Estimated by a model fitted to DFT

{"compound": "germanium", "system": "nearest-neighbor pair of a beryllium atom at an interstitial site and bromine substituting for germanium", "method": "estimated HSE06", "neutral-state association energy [eV]": 1.27}
{"compound": "3C-SiC", "space_group": "F-43m", "system": "interstitial H atom in the first coordination shell of Ge substituting for Si", "method": "ML-predicted HSE06", "binding energy, neutral complex from neutral partners [eV]": 0.13}
{"compound": "InGaZnO4", "space_group": "P2/m", "system": "Si at a site normally held by O and substitutional Al on the Zn site on neighbouring sites, an ordered alloy", "method": "surrogate HSE06", "binding energy (positive if they attract) (Al_Zn(+1) + Si_O(+4) → Al_Zn–Si_O(+5)) [eV]": -1.49}
{"compound": "monoclinic HfO2", "system": "single Lu atom replacing Hf adjacent to substitutional Mg on the Hf site", "method": "estimated HSE06", "remark": "shallow levels aren't counted", "0/-1 level relative to the VBM [eV]": 0.94}
{"compound": "HfSiO4", "space_group": "I41/amd", "system": "C on O's site next to interstitial vanadium (V, which isn't a vacancy)", "method": "estimated HSE06", "Eb for neutral pair from neutral constituents (positive = bound) [eV]": 4.74}
{"compound": "β-Ga2O3", "space_group": "C2/m", "system": "Cl_O-N_i pair", "method": "ML-predicted HSE06", "remark": "shallow levels aren't counted", "+2/0 level relative to the VBM [eV]": 1.92}
{"compound": "rutile SnO2", "system": "Ca on the Sn sublattice and a single Lu atom replacing Sn on neighbouring sites", "method": "ML-HSE06", "binding energy of the pair in charge state -3 [eV]": -0.82}
{"compound": "monoclinic ZrO2", "system": "Cl atom at an interstitial site in charge state +3", "method": "ML-r2SCAN", "migration enthalpy [eV]": 2}
{"compound": "zinc-blende GaAs", "system": "complex of a Sn atom occupying a Ga site and interstitial Cl", "method": "surrogate HSE06", "binding energy (positive if they attract) (Sn_Ga(+1) + Cl_i(-1) → Sn_Ga–Cl_i(0)) [eV]": 0.44}
{"compound": "α-Al2O3", "space_group": "R-3c", "system": "Cl on O's site next to interstitial Li", "method": "ML-predicted HSE06", "equilibrium binding energy at the valence band's top [eV]": -0.19}
{"compound": "GaN (gallium nitride)", "system": "complex of a vanadium interstitial defect and F incorporated on the N sublattice", "method": "ML-predicted HSE06", "remark": "shallow levels aren't counted", "(3+/2+) thermodynamic transition level above the valence band edge [eV]": 1.66}
{"compound": "Si", "space_group": "Fd-3m", "system": "substitutional Ga on the Si sublattice diffusing with a Si vacancy, q = +1, diamond-cubic", "method": "estimated r2SCAN", "kinetic barrier to long-range diffusion [eV]": 1.5}
{"compound": "rutile (TiO2)", "system": "nearest-neighbour pair of C on the O sublattice and Al at a site normally held by Ti", "method": "ML-predicted HSE06", "pair binding energy at total charge -3 [eV]": -0.26}
{"compound": "Hf0.5Zr0.5O2 in hafnia's polar orthorhombic form, with Hf and Zr in alternate (001) planes", "system": "Ga_Hf-In_Hf complex", "method": "ML-predicted HSE06", "energy released by the reaction Ga_Hf(-1) + In_Hf(-1) → Ga_Hf–In_Hf(-2) [eV]": -0.02}
{"compound": "diamond", "system": "-2 state of Mg_C with a neighbouring V_C", "method": "estimated r2SCAN", "migration energy [eV]": 8.24}
{"compound": "hexagonal BN", "system": "Al_B-Cr_i pair", "method": "ML-predicted HSE06", "binding energy (attraction positive) for Al_B(0) + Cr_i(+1) → Al_B–Cr_i(+1) [eV]": 0.79}
{"compound": "CaF2", "space_group": "Fm-3m", "system": "migration of interstitial antimony, fluorite-type, charge +5", "method": "surrogate r2SCAN", "long-range migration barrier [eV]": 3.03}
{"compound": "rutile GeO2", "space_group": "P42/mnm", "system": "Ga on Ge's site next to interstitial F", "method": "ML-predicted HSE06", "remark": "shallow levels aren't counted", "E(+1/0) − E_VBM [eV]": 0.08}
{"compound": "MgO", "space_group": "Fm-3m", "system": "Co at an interstitial site and Al on the Mg sublattice on neighbouring sites", "method": "estimated HSE06", "remark": "shallow levels aren't counted", "depth of the +3/+2 level below the CBM [eV]": 3.95}
{"compound": "MoS2", "space_group": "P63/mmc", "system": "diffusing Pt interstitials, q = +2, bulk 2H", "method": "surrogate HSE06", "migration barrier [eV]": 1.21}
{"compound": "zinc-blende GaSb", "system": "complex of Se in place of one Sb atom and interstitial Ga", "method": "ML-predicted HSE06", "remark": "shallow levels aren't counted", "energy of the +2/0 transition above the valence band top [eV]": 0.57}
{"compound": "CdTe", "system": "Ge in interstitial configuration with charge +2, zinc-blende", "method": "ML-predicted r2SCAN", "migration barrier [eV]": 0.72}
{"compound": "β-Si3N4", "system": "Sb on Si's site next to interstitial C", "method": "surrogate HSE06", "binding energy (positive if they attract) (between neutral defects) [eV]": 2.04}
{"compound": "sinoite (Si2N2O)", "system": "Li_Si substitution beside substitutional arsenic on the silicon sublattice", "method": "ML-HSE06", "remark": "shallow levels aren't counted", "0/-1 level, VBM-referenced [eV]": 1.92}